Estimates, from a fitted model

# ML-estimated Young modulus [GPa]; ML-estimated Debye temperature [K]; ML-estimated formation enthalpy [eV per atom]; ML-estimated shear modulus [gigapascals]
HfTaTiAs3, 199 350 -0.89 78
RuPdO4, 175 440 -0.80 67
Ti0.5W0.5C, 519 690 -0.61 223
Ti0.1Ta0.9C, 523 620 -0.76 224
Rh3B, 240 370 -0.23 90
B2Hf0.1Nb0.9, 532 820 -0.77 220
Ni4Sb7.76Sn4.24, 104 240 -0.24 40.3
Mg0.95Co0.05B2, 275 1000 -0.23 117
TiN0.0455C0.8645, 456 910 -1.00 192
AuAl, 118 250 -0.41 42.5
Ti2VSmBaO9, 128 410 -3.26 48.3
Sn0.05C2.95O4N5Cl4, 12.2 190 -0.06 4.82
Fe0.405Mn0.045Ta0.33Ga0.22, 249 360 -0.26 94
Al0.8Co6.26Rh0.06W0.88, 267 460 -0.10 101
Sn11Ce, 58 180 -0.23 21.1
Tl0.72Pb0.08Fe6.32W0.88, 176 320 0.11 66